Estimates for ideal, clean interfaces

tetragonal Ta2Si(101) on top of emplectite BiCuS2(001) by ML-estimated r2SCAN+rVV10 (remark: this method failed a lab check: work of separation) → work of interfacial separation 2.59 J/m^2
Sr(001) on V-ended SrVO3(001) (cubic perovskite structure) by ML-estimated r2SCAN+rVV10 (remark: this method has passed no lab check, and failed one on pairs that react) → work of separation (WoS) 2.47 J/m^2
Pm-3m Sr3SnO(100) on I-42d AgGaS2(101) by ML-estimated r2SCAN+rVV10 (remark: this method failed a lab check: work of separation) → work of interfacial separation 1.59 J/m^2
tetragonal CuAl2(110) on top of bcc W(110) by ML-estimated r2SCAN+rVV10 → work of interfacial separation 4.15 J/m^2
Ti2N(110) covered by Ga(010) by ML-estimated r2SCAN+rVV10 (remark: this method has passed no lab check, and failed one on pairs that react) → work of separation (WoS) 3.27 J/m^2
C40 NbGe2(0001) on top of hexagonal ZrB2(0001) by ML-estimated r2SCAN+rVV10 → work of interfacial separation 4.42 J/m^2
tetragonal HfO2(001) on top of orthorhombic ZnSiN2(010) by ML-estimated r2SCAN+rVV10 → work of interfacial separation 3.01 J/m^2
ε-Cu15Si4(100) on top of fcc Pt(100) by ML-estimated r2SCAN+rVV10 → work of interfacial separation 4.71 J/m^2
cubic Ir(110) on top of cubic ScPd3(110) by ML-estimated r2SCAN+rVV10 → work of interfacial separation 5.39 J/m^2
fcc Cu(111) on top of hexagonal PbI2(0001) by ML-estimated r2SCAN+rVV10 (remark: this method failed a lab check: work of separation) → work of interfacial separation 0.42 J/m^2
tetragonal Ni3P(110) on top of cubic Pd3Sn(100) by ML-estimated r2SCAN+rVV10 → work of interfacial separation 3.02 J/m^2
P6/mmm BaAg5(11-21) on C2/c BiO2(100) by ML-estimated r2SCAN+rVV10 (remark: this method failed a lab check: work of separation) → work of interfacial separation 1.69 J/m^2